compound	symmetry	system	method	remark	result
NaSbO3/NaTaO3 heterojunction, pseudomorphic on YLuO3(001)	-	-	an ML model of a dielectric-dependent hybrid + spin-orbit coupling	this method failed a lab check	hole barrier from the first layer into the second -0.36 eV
HfMgSc16Ni14Sn7	Immm	-	ML-r2SCAN	-	shear modulus 52 GPa
TiCu/ZnSe (001)	-	-	ML-r2SCAN with HSE06 band edges	this method failed a lab check	electron barrier 0.94 eV
RuAl (110)/Si-terminated La2SiO5 (010) interface	-	-	ML-r2SCAN+rVV10	this method failed a lab check	work of separation 1.05 J/m²
P-3m1 SnSe2(0001) on Fm-3m CaS(100)	-	-	ML-r2SCAN+rVV10 with HSE06 band edges	-	valence offset (film less substrate) -0.58 eV
CdZnTe2 (112) [zincblende (110)] on top of HfS2 (0001)	-	-	ML-r2SCAN+rVV10 with HSE06 band edges	-	valence offset (film less substrate) 1.37 eV
Na2LaTcO6 (sodium lanthanum technetium oxide)	P21	-	ML-r2SCAN	-	mean electron mass 3.1 electron masses
Ca2ZrO4 (calcium zirconium oxide)	P4322	-	ML-r2SCAN	-	mean lattice thermal conductivity with one isotope of each element at 300 K by the Boltzmann equation in r2SCAN 7.6 W/(m K)
Sr3GaO (strontium gallium oxide)	Pm-3m	-	ML-r2SCAN	-	plasma frequency 2.73 eV
Mn3CoSi4	R3	(11-20) surface	ML-r2SCAN	-	surface energy 1.90 J/m²
SrSn6N8 (strontium tin nitride)	Imm2	-	ML-r2SCAN	without LO-TO splitting	top optical phonon 775 cm⁻¹
Ca2Mg2Hg8TeSe11	P-1	at 300 K	ML-r2SCAN+rVV10	-	isotopically pure lattice thermal conductivity 0.315 W/(m K)
glassy In2O3–HfO2–WO3 (68.1 mol% In2O3, 18.5 mol% HfO2, 13.4 mol% WO3)	-	-	ML-r2SCAN+rVV10	a learned potential made the glass	density 7.25 g/cm³
NdEuOsH6	F-43m	-	ML-r2SCAN	-	shear modulus 41.4 GPa
UIr2	Fd-3m	-	ML-r2SCAN	-	resistivity at 300 K 82 μΩ cm
HgZn2Te3	Cc	Hg on Zn's site, in the growth that favours it most	ML-r2SCAN+rVV10 with HSE06 band edges	further charges may be stable	formation energy with Fermi level in mid gap 0.08 eV